ML-r2SCAN+rVV10 gives monoclinic IrPS₄ in C2/m, monoclinic (remark: without LO-TO splitting) a highest phonon wavenumber at q = 0 (without LO–TO splitting) of 506 cm^-1.
ML-r2SCAN+rVV10 predicts that triclinic BaLaCuSe₂S in P1̄, triclinic (remark: without LO-TO splitting) has a highest phonon wavenumber at q = 0 (without LO–TO splitting) of 264 cm^-1.
ML-r2SCAN gives tetragonal TiFe₂O₆ (titanium iron oxide) in P4₂/mnm, tetragonal (remark: without LO-TO splitting) a highest phonon wavenumber at q = 0 (without LO–TO splitting) of 747 cm^-1.
ML-r2SCANh gives ZnMg2Te3 in P3221 (remark: without LO-TO splitting) a highest phonon wavenumber at q = 0 (without LO–TO splitting) of 283 cm^-1.
ML-r2SCAN+U predicts that LiMg2Tl3VO2F7 in P21/c (remark: without LO-TO splitting) has a highest phonon wavenumber at q = 0 (without LO–TO splitting) of 635 cm^-1.
ML-r2SCAN+U predicts that monoclinic SrMoF₇ (strontium molybdenum fluoride) in P2₁, monoclinic (remark: without LO-TO splitting) has a highest phonon wavenumber at q = 0 (without LO–TO splitting) of 669 cm^-1.
ML-r2SCAN predicts that triclinic C₂₀H₂₀I₃N₄O₂Re in P1̄, triclinic (remark: without LO-TO splitting) has a highest phonon wavenumber at q = 0 (without LO–TO splitting) of 3249 cm^-1.
ML-r2SCAN gives orthorhombic CaPd₆Sn₆ intermetallic in Immm, orthorhombic (remark: without LO-TO splitting) a highest phonon wavenumber at q = 0 (without LO–TO splitting) of 206 cm^-1.
ML-r2SCAN gives rhombohedral CrRbO₂ (chromium rubidium oxide) in R3̄m, rhombohedral (remark: without LO-TO splitting) a highest phonon wavenumber at q = 0 (without LO–TO splitting) of 563 cm^-1.
ML-r2SCAN gives hexagonal Ho(OH)₃ (remark: without LO-TO splitting) a highest phonon wavenumber at q = 0 (without LO–TO splitting) of 3775 cm^-1.
ML-r2SCAN+U predicts that AlNbO4 in Pbcn (remark: without LO-TO splitting) has a highest phonon wavenumber at q = 0 (without LO–TO splitting) of 875 cm^-1.
ML-r2SCAN+rVV10 gives orthorhombic TlCuZrSe₃ (thallium copper zirconium selenide) in Cmcm, orthorhombic (remark: without LO-TO splitting) a highest phonon wavenumber at q = 0 (without LO–TO splitting) of 231 cm^-1.